Surrogate-model predictions

[ML-predicted HSE06] monoclinic ZrO2 [P21/c], N_i-O_i complex (remark: shallow levels aren't counted): +3/+2 charge-state transition energy above the VBM = 1.19 eV
[ML-HSE06] wurtzite BeO [P63mc], Sr in place of one Be atom paired with a V_O vacancy: neutral binding energy = 2.48 eV
[ML-estimated HSE06] wurtzite GaN, O_i interstitial beside substitutional zirconium on the gallium sublattice (remark: shallow levels aren't counted): ε(+1/-1) − E_V = 2.07 eV
[surrogate r2SCAN] ZnTe, interstitial Ta atom [+1], zinc-blende: migration barrier = 1.26 eV
[estimated HSE06] cubic BN, Ga at a N site paired with Si in place of one B atom: pair binding energy at total charge -1 = 2.16 eV
[surrogate HSE06] hexagonal La2O3, H_i interstitial beside a Zr atom occupying a La site (remark: shallow levels aren't counted): transition level above valence band (0/-1) = 4.97 eV
[estimated r2SCAN] Al2O3 [C2/m], S on interstitial sites [+2], θ-phase: diffusion barrier = 0.71 eV
[estimated HSE06] hafnon, HfSiO4, In_Si substitution paired with a Zn atom occupying a Hf site (remark: shallow levels aren't counted): transition level above valence band (0/-1) = 0.88 eV